Machine-learning estimates, not calculations

fcc Ni(111)/rhombohedral Y$_2$C(0001) was studied in estimated r2SCAN+rVV10, where its work of separation equals 3.7 J/m². Within estimated r2SCAN+rVV10, RuAl(110) in contact with Ca-terminated CaSnO$_3$(010) (remark: this method failed a lab check: a work of adhesion's change between two substrates) is found to have a work of separation of 1.1 J/m².